These calculated values have been blurred a little, so none is exact

According to approximate HSE, a vacancy–niobium defect pair (V_W–Nb_W) in 2H-WSe2 has a binding energy of the complex for (Nb_W–V_W)³⁻ from Nb_W⁻ + V_W²⁻ (positive means attraction) of -0.51 eV.
According to approximate HSE, a sulfur–hafnium defect pair (S_O–Hf_Si) in α-quartz SiO2 (remark: the host may rearrange around Hf_Si–S_O(+2); S_O(+2) may not be converged; the host may rearrange around S_O(+2)) has a binding energy of the complex for (Hf_Si–S_O)²⁺ from Hf_Si⁰ + S_O²⁺ (positive means attraction) of 1.48 eV.
At the approximate HSE level, Cl on O's site next to N on O's site in beta-Ga2O3 (C2/m) shows an ε(+/0) − Ev of 1.32 eV.
At the approximate r²SCAN level, V_In-mediated Fe_In diffusion in In2O3 (#206) (bixbyite, triply negative, unpaired electrons: 5) shows a migration energy (Em) for three-dimensional transport of 2.08 eV.
According to approximate HSE, a vacancy–yttrium defect pair (V_O–Y_Zr) in ordered Hf0.5Zr0.5O2 (#7) (ordered arrangement of the alloy atoms) has a binding energy of the complex for Fermi level at the conduction band minimum (positive means attraction) of -0.4 eV.
According to approximate HSE, substitutional silicon on the tin site in cassiterite (SnO2) has an ε(+/0) − Ev of 0.54 eV.
At the approximate HSE level, a vacancy–nitrogen defect pair (V_Ga–N_P) in cubic GaP (remark: N_P–v_Ga can rearrange into a lower defect; v_Ga can rearrange into a lower defect) shows a binding energy of the complex for Fermi level in the middle of the gap (positive means attraction) of 0.42 eV.
According to approximate HSE, a phosphorus–nitrogen defect pair (P_Si–N_O) in zircon-type ZrSiO4 has a binding energy of the complex for (N_O–P_Si)⁺ from N_O⁰ + P_Si⁺ (positive means attraction) of 0.62 eV.
According to approximate HSE, a vacancy–yttrium defect pair (V_O–Y_La) in hexagonal La2O3 (#164) has a binding energy of the complex for neutral pair from neutral constituents (positive means attraction) of -0.16 eV.
At the approximate HSE level, Si on Sb's site next to Si on Sb's site in zinc-blende GaSb (F-43m) shows a binding energy of the complex for Fermi level in the middle of the gap (positive means attraction) of -0.6 eV.
According to approximate r²SCAN, molybdenum interstitial migration in BAs (#216) (zinc-blende, net charge 0) (remark: In r2SCAN the search met a form with two or more host atoms on other elements' sites, 2.7 eV under the path's top) has a migration energy (Em) for three-dimensional transport of 3.84 eV.
At the approximate HSE level, Ca on Al's site next to Hf on Al's site in alpha-Al2O3 (R-3c) (remark: some electrons of Hf_Al(-2) may be the host's own) shows a binding energy of the complex for Fermi level at the conduction band minimum (positive means attraction) of -0.26 eV.